CaAl3ZnTc2O11 in C2/c
functional: ML-r2SCAN shifted to the HSE06 gap
birefringence at 589 nm: 0.7

RbSc3O5 in Cmcm
functional: ML-r2SCAN shifted to the HSE06 gap
birefringence at 589 nm: 0.06

B2O(AsO4) in P-1
functional: ML-r2SCAN shifted to the HSE06 gap
birefringence at 589 nm: 0.13

Mg14FeCuTe16 in Pmmm
functional: ML-r2SCAN+U shifted to the HSE06 gap
birefringence at 589 nm: 0.13

RbUF6 in R-3
functional: ML-r2SCAN+U shifted to the HSE06 gap
birefringence at 589 nm: 0.023

Li3Al2As3 in P21/m
functional: ML-r2SCAN+rVV10 shifted to the HSE06 gap
birefringence at 589 nm: 0.16

BaTiBr6 in I4/mmm
functional: ML-r2SCAN+U shifted to the HSE06 gap
birefringence at 589 nm: 0.12

SrMn2Br6 in C2/m
functional: ML-r2SCAN shifted to the HSE06 gap+SOC
birefringence at 589 nm: 0.04